Estimates, from a fitted model

For each compound: ML-estimated melting temperature [K]; ML-estimated atomic volume [Å³]; ML-estimated nanoindentation hardness [GPa]; ML-estimated thermal conductivity λ [W/(cm K)]; ML-estimated formation energy [eV per atom]
praseodymium orthotantalate (PrTaO4) = 2100 13.37 6.8 0.0254 -3.5
Ce3AsSe5I2 = 1400 29.4 1.8 0.0071 -1.6
AgMg3As2 = 1400 20.9 2.8 0.0217 -0.60
Y3Zn6Sb7 = 1200 25.5 2.8 0.0237 -0.54
PbCd3 = 490 23.6 0.48 0.444 0.00
lithium scandium tetrafluoride (LiScF4) = 1100 11.19 2.7 0.053 -3.9
HRu = 1400 7.95 7.0 0.56 0.05
GaV5 = 1700 13.88 6.0 0.101 -0.17
Nb6O = 2000 16.39 4.9 0.157 -0.58
CeSiPd3 = 1500 17.64 4.8 0.070 -0.9
Ce5As2S9Cl3 = 1400 24.3 2.3 0.0099 -1.9
MoSCl4 = 420 26.3 1.0 0.0163 -0.8
Gd3Cd2Ca4P7 = 1700 23.4 4.0 0.0206 -1.3
AuP = 970 20.2 3.3 0.0475 -0.08
Cu0.05Ag0.95I = 720 33.3 0.34 0.00257 -0.32
OBr = 270 22.1 0.75 0.0215 -0.07
AgAs2 = 880 20.9 2.3 0.0397 0.01
Hg2C3I4Br3 = 440 32.2 0.8 0.0077 0.08
Rb3PrBr6 = 970 40.1 0.39 0.0059 -2.1
dimanganese nitride (Mn2N) = 1500 10.34 9 0.105 -0.38
Rb2Pb2Hg3Se8 = 810 30.7 0.9 0.00378 -0.53
Zr3Cu4S14 = 1200 19.36 3.5 0.0229 -0.9
Gd2Ho2Ge2B5 = 2200 15.35 8.0 0.156 -0.77
Ce4Ga3 = 1200 26.9 2.6 0.0120 -0.59
BaCuCl4 = 870 26.0 1.1 0.0094 -1.9
Lu3Se4 = 2000 24.9 3.1 0.110 -2.0
YCaCu4 = 1100 18.06 3.8 0.435 -0.20
AsCd3F3 = 1100 18.10 2.4 0.0143 -1.6
In4GeO8 = 1900 12.48 9 0.069 -1.9
Li2HN = 860 8.88 3.3 0.051 -0.56
La3TlSe14Mo6 = 1600 23.0 3.5 0.0128 -1.1
Cs0.7K1.3PdI6 = 610 39.6 0.62 0.0061 -0.8